Estimated by a model fitted to DFT

Compound & Functional & Remark & Separation work [J m-2] \\
\hline
P4/nmm TaMoN(001) on P-62m CaP(10-10) & ML-r²SCAN+rVV10 & this method failed a lab check: work of separation & 1.4 \\